compound & space group & functional & refractive index \\
\hline
K$_2$CaP$_4$O$_{12}$ & P4/nbm & ML-HSE06 & 1.56 \\
YTiO$_3$F & C2/m & ML-HSE06 & 1.9 \\
stannite Cu$_2$MgSnSe$_4$ & - & ML-r²SCAN, of the electrons alone, at long wavelengths & 3.2 \\
Tl$_2$HfSi$_3$O$_9$ & P6$_3$/m & ML-HSE06 & 1.8 \\
CsMoO2(NO3)3 & R-3c & ML-r2SCAN & 1.60 \\
NaTiO(AsO$_4$) & Pnma & ML-HSE06, of the electrons alone, at long wavelengths & 1.8 \\
BiNdFeMoO$_6$ & I$\bar{4}$2m & ML-HSE06, on the structure from r²SCAN+U, of the electrons alone, at long wavelengths & 2.6 \\
Pt(ZnF$_4$)F & P4/n & ML-HSE06 & 1.8 \\